Ba2AcTaN4 in Pmn2_1 by ML-r²SCAN+SOC -> VB spin splitting 17.34 meV
LaY4Al5 in P4/mmm by ML-r²SCAN -> C13 54 GPa
TiH2 in I4/mmm by ML-r²SCAN -> unscreened Drude plasma energy 3.41 eV
KTaMoO6 in Pnma by ML-r²SCAN+U and HSE06 -> vibrational frequency with the highest IR intensity 561 cm^-1
HoCu6Ta2 in P4/mmm by ML-r²SCAN (remark: probably metallic, and in good metals electrons carry most of the heat) -> lower limit of lattice thermal conductivity 0.772 W/(m K)
FeCu3AgGeAu3 in Pm by ML-r²SCAN -> phonon free energy at 298 K -48 meV/atom
Y2Co2Sn2C in C2/m by ML-r²SCAN -> figure of merit ρλ along the optimal transport axis 15.6 ×10⁻¹⁶ Ω m²
Ti3CuNi3Ag9 in C2/c by ML-r²SCAN -> C13 91 GPa
Y4RhNi2 in R-3m by ML-r²SCAN -> small-sphere absorption in water over the 400–700 nm range 21.1 μm²/μm³
Sr3Zn2As2Se2 in R-3m, neutral Se vacancy by ML-r²SCAN+rVV10 -> vacancy-induced change in total magnetic moment 0.003 Bohr magnetons
AgMoAsSe2 in Cmc2_1 by ML-r²SCAN -> ε_2^inter(5 eV) 10.4
RbBi2F7 in R-3c by ML-r²SCAN+rVV10 -> vibrational zero-point energy 35.2 meV/atom
MnOs4Zn in C2/m by ML-r²SCAN -> rms band velocity at the Fermi level 3.18 ×10⁵ m/s
CaCO3(10-11) on Bi2O2Te(101) by ML-r²SCAN+rVV10 -> interface dipole -0.08 eV
AgGaSnS4 in I-4 by ML-r²SCAN -> polaron-renormalized electron effective mass 0.282 m0
Ba2Bi2O5 in C2/m by ML-r²SCAN -> optical polarizability 23.8 Å³ per formula unit